Provenance: each value below was estimated by a machine-learned model emulating the named method, and none was calculated or measured. Some random noise has been added.

Going by ML-estimated r2SCAN, the segregation energy per dopant atom for the C_Si substitutional defect at the interface that Si(110) forms with ZrSi₂ (C49) (remark: an idealized interface) should be -0.77 eV.
Entry for selenium on a host lattice site at the plane of contact between Ti (hcp) and Si(001) (remark: an idealized interface): ML-estimated r2SCAN segregation energy = -2.6 eV.
Based on ML-estimated r2SCAN, the minimum segregation energy (interface minus semiconductor interior, at the most favourable site) for the Fe_i defect at the junction of SrO and SiGe(001) (remark: an idealized interface; a learned potential made the glass) is estimated at about 0.07 eV.
At the ML-estimated r2SCAN level, the best-site segregation energy for a substitutional carbon atom at the plane of contact between Zr₅Ge₃ (Mn5Si3 type) and Si(001) (remark: an idealized interface) is -1.0 eV.
Result for the ScPt/SiGe(001) interface with the Cr_i defect (remark: an idealized interface), ML-estimated r2SCAN level, interface segregation energy: -1.94 eV.
